Machine-learning estimates for materials that may not exist (not calculations):

When melt-quenched amorphous Zr₀.₇₉Zn₀.₂₁O₁.₇₉ is calculated with ML-r²SCAN with HSE06's shift (remark: a learned potential made the glass; this method failed a lab check), the real part of the refractive index at 633 nm is 2.17.

When melt-quenched amorphous zinc oxynitride (N/(N+O) = 0.11) is calculated with ML-r²SCAN with HSE06's shift (remark: a learned potential made the glass; this method failed a lab check), the real part of the refractive index at 633 nm is 2.19.